According to ML-DFT (r2SCAN), Pt2PTe2 [P63/mmc] has a plasma energy ħω_p of 4.24 eV. At the ML-DFT (r2SCAN) level, ScVGa4CuMo9 [P-3m1, no. 164] shows a plasma energy ħω_p of 3.45 eV.